Properties predicted by machine learning for known or invented materials (not simulated directly)

| Compound | Symmetry | Case | Functional | Work function φ [eV] |
|---|---|---|---|---|
| Ba₂Cu₅Se₃O₂ | No. 166 | (0001) slab | ML-r2SCAN+rVV10 | 3.8 |
| V₅Si₂Sn | No. 47 | (1 1 2) slab | ML-r2SCAN meta-GGA | 4.2 |